Machine-learning estimates for possibly hypothetical materials (not first-principles results).

formula  symmetry  functional  refractive index at long wavelengths
Mg2Cr2SiP2O15  P4/ncc  ML-r2SCAN+U shifted to the HSE06 gap  1.8